Yes — the room-temperature ML-estimated thermal conductivity of Gd2MgOsO6 [P21/c, monoclinic] is 3.54 W m⁻¹ K⁻¹.
props['K2Tb4Cu4S9']['ML-estimated bandgap'] = '2.1 eV'
At 300 K, Ba4InSbH4O10 has an ML-estimated highest Γ-point phonon frequency of 1700 cm⁻¹.
We study Sr2MgN2, whose ML-estimated highest phonon frequency is 570 cm⁻¹.
We note that LiAlS2 has an ML-estimated band gap of 5.1 eV.
Does anyone have the ML-estimated enthalpy of formation of MgRe2Ir2 handy?
It's -0.25 eV/at..
We study Cd0.87Be0.13Te (F-43m, cubic), whose ML-estimated incompressibility is 35 GPa.
The ML-estimated melting temperature of Rb16Sb9As3Cd4Ge3 at room temperature is 811 kelvin.